Estimates, from a fitted model

# ML-estimated atomic volume [Å³]
Sr2HoTaO6 14.06
Co2Sb 14.22
TeO6N2F4 13.98
C7H12F6N6O6 9.85
LaSi3 19.57
Li13As4N10Cl3 12.37
RbLa2AgSe4 29.6
Sc2P4C6NO14 16.43
Al6H6SFeO6 11.14
Fe5Si2Pd5 13.47
KSi2 25.8
Ba0.8Ta0.2O0.0018 51.0
K2TiC7I2N5 21.2
Ti4CrH10I3O 14.18
Na2GaFeF7 12.69
As2BaBr2O8Sb2 18.47
Nd4FeSi5Cl3O15 14.25
Na0.92K0.08GaS2 22.5
B8H5CoS5 13.42
Ca3DyFe4O12 11.03
Tl2Zn3Se4 25.0
Fe2Pd2O7 10.40
NaSr4O3N2H4Br 16.17
Sr2B5BrO9 12.32
K2AlCl3F2 22.1
Sr2LuIrO6 13.40
La5P3W6O7 16.65
H8C14SIO2 11.92
Sr4H2Te6S2O23 14.86
Sc4Si5Rh7 14.86
Nd2BaIn2O7 14.77
NaCa2Ge3HO9 12.83